Estimated by a model fitted to DFT

compound  symmetry  system  method  remark  result
wurtzite GaN  P63mc  Al_Ga substitutional defect adjacent to Y occupying one Ga site  estimated HSE06  -  binding energy in the neutral charge state 0.03 eV
diamond cubic Si  Fd-3m  interstitial Cr immediately neighbouring a single P atom replacing Si  ML-estimated HSE06  -  defect-pair binding energy for P_Si(+1) + Cr_i(+1) → P_Si–Cr_i(+2) -0.44 eV
theta-Al2O3  C2/m  B at a site normally held by Al and Cl occupying one O site side by side  ML-estimated HSE06  shallow levels aren't counted  +1/-1 ionization level above the VBM 6.09 eV
alpha-quartz SiO2  -  interstitial Na atom with the F_O substitutional defect as its nearest neighbour  surrogate HSE06  -  reaction energy gain for F_O(-1) + Na_i(-1) → F_O–Na_i(-2) 0.1 eV